Ga₈Ru intermetallic (space group I4/mmm) was studied in ML-DFT-r2SCAN, where its interband contribution to ε_2 at 0.75 eV equals 73.

Within ML-DFT-r2SCAN, Ag₂Ga₃Sc₃ intermetallic (space group C2/m) is found to have an interband contribution to ε_2 at 0.75 eV of 43.2.

Within ML-DFT-r2SCAN, SbFe2N2 (space group P21/m) is found to have an interband contribution to ε_2 at 0.75 eV of 24.7.

Nb4AlSnC2 (space group P-6m2) was studied in ML-DFT-r2SCAN, where its interband contribution to ε_2 at 0.75 eV equals 38.3.

Nb₈CrNi₆Pd₄₂Au₇ (space group Cm) was studied in ML-DFT-r2SCAN, where its interband contribution to ε_2 at 0.75 eV equals 62.

Within ML-DFT-r2SCAN, ScNb₃CoMoRu₆ (space group C2/m) is found to have an interband contribution to ε_2 at 0.75 eV of 50.4.

Ba₃AgAl₄ intermetallic (space group Pmmn) was studied in ML-DFT-r2SCAN, where its interband contribution to ε_2 at 0.75 eV equals 23.3.

Within ML-DFT-r2SCAN, Si₂IrSb (space group P4/mmm) is found to have an interband contribution to ε_2 at 0.75 eV of 25.4.

Within ML-DFT-r2SCAN, CaScAu₁₀ intermetallic (space group Pmmm) is found to have an interband contribution to ε_2 at 0.75 eV of 41.1.

Within ML-DFT-r2SCAN, Bi₂IrCuCo₆ intermetallic (space group Fm-3m) is found to have an interband contribution to ε_2 at 0.75 eV of 43.2.

Within ML-r²SCAN+rVV10, ordered SnTe₀.₅Se₀.₅ (space group Pm) is found to have an interband contribution to ε_2 at 0.75 eV of 7.7.

Within ML-r²SCAN+rVV10, SeSb (space group Cmcm) is found to have an interband contribution to ε_2 at 0.75 eV of 34.1.

Within ML-DFT-r2SCAN, TaFe12As2Pd3 (space group Pmn21) is found to have an interband contribution to ε_2 at 0.75 eV of 60.

CaZn₆Pt₆Au₂ intermetallic (space group P-3m1) was studied in ML-DFT-r2SCAN, where its interband contribution to ε_2 at 0.75 eV equals 55.

MgAlTi intermetallic (space group P4/nmm) was studied in ML-DFT-r2SCAN, where its interband contribution to ε_2 at 0.75 eV equals 40.3.

Ba3Hf2Zn2In2Pt2Rh2 (space group P-4m2) was studied in ML-DFT-r2SCAN, where its interband contribution to ε_2 at 0.75 eV equals 33.4.